Task: estimate the ML-r2SCAN meta-GGA result for Na3MgC2O6Cl [Fd-3] (temperature: 300 K).
Answer: isotopically pure lattice thermal conductivity 1.48 W/(m K)

Q: What does ML-r2SCAN meta-GGA give for the a-ZrO2–Al3Ga interface, with 7 interfacial O atoms per nm² (remark: a learned potential made the glass)?
A: The unrelaxed work of separation is 3.63 J/m².

Q: What does ML-HSE06 + SOC give for an InP/MgSSe (Se content 31.25%) heterostructure, pseudomorphic on GaAs(110) (remark: this method failed a lab check)?
A: The electron barrier from the first layer into the second is 0.69 eV.

Task: estimate the ML-r2SCAN meta-GGA result for Ru3Cu3Ge2Sb [R-3m].
Answer: bulk modulus 179 GPa

Task: estimate the ML-r2SCAN+rVV10 with HSE06 band edges result for monolayer GaTe/PtTe2 (remark: this method failed a lab check).
Answer: electron barrier 0.79 eV

Q: What does ML-r2SCAN+rVV10 give for Cd3CaBr8 [R-3m]?
A: The formation energy is -1.37 eV/atom.

Task: estimate the ML-r2SCAN meta-GGA result for amorphous Sn64Ba36 oxide (remark: a learned potential made the glass).
Answer: static dielectric constant 13.7

Task: estimate the ML-r2SCAN meta-GGA result for neutral V_In in In2Ca5S8 [P-3m1] (In-rich growth conditions).
Answer: formation energy 3.74 eV

Task: estimate the ML-HSE06 + SOC result for a ZnMgTe (Zn content 56.25%)/In0.1875Al0.8125As0.25Sb0.75 heterostructure, pseudomorphic on GaSb(001) (remark: this method failed a lab check).
Answer: hole barrier from the first layer into the second -0.64 eV

Task: estimate the ML-r2SCAN+rVV10 result for Li7O2F3 [I4/mmm].
Answer: shear modulus 60 GPa

Task: estimate the ML-DFT (PBEsol) result for Zn2VSrAs4 [Pmmm].
Answer: phonon-limited resistivity at 300 K 60 μΩ cm

Q: What does ML-r2SCAN+rVV10 with HSE06 band edges give for N_As in SnZnAsN [I212121] (in the growth environment that most promotes this defect) (remark: further charges may be stable)?
A: The formation energy with Fermi level in mid gap is 1.61 eV.

Q: What does ML-r2SCAN+rVV10 give for La17Ge6C2N6 [R-3]?
A: The estimated band gap is 0.00 eV.

Q: What does ML-r2SCAN+D4 give for a (100)-oriented surface of HSbBr4 [C2/m]?
A: The ionization energy is 6.87 eV.

Task: estimate the ML-HSE06+D3 result for In2SiTe [I-42d].
Answer: electronic permittivity 11.2

Task: estimate the ML-r2SCAN meta-GGA result for the (105) surface of Fe4Hg3 [I4/mmm].
Answer: work function 4.35 eV

Q: What does ML-r2SCAN+rVV10 give for GaN(110) (F-43m)/BaTiF6(01-12) (R-3m) (remark: this method failed a lab check)?
A: The work of separation is 0.75 J/m².

Task: estimate the ML-r2SCAN meta-GGA result for C13H16O [Cc].
Answer: electronic permittivity by r2SCAN 2.72

Task: estimate the ML-r2SCAN+U result for Nb2NiO6 [C2/m] (temperature: 300 K).
Answer: isotopically pure lattice thermal conductivity 6.1 W/(m K)

Q: What does ML-r2SCAN and r2SCAN+rVV10 give for HfZrCl8 [Cc]?
A: The electronic permittivity is 3.33.

Q: What does ML-HSEsol give for Ga4MgSe7 [C2] (remark: without LO-TO splitting)?
A: The highest zone-center phonon frequency is 315 cm-1.

Task: estimate the ML-HSE06 hybrid DFT result for Co3Fe3Zr7Hf6P10 [I-4m2].
Answer: estimated band gap 0.00 eV

Q: What does ML-r2SCAN meta-GGA give for Ga2ZrHf3 [Fmm2]?
A: The shear modulus is 78 GPa.

Q: What does ML-r2SCAN meta-GGA give for GaTiNi2 [I4/mmm]?
A: The bulk modulus is 185 GPa.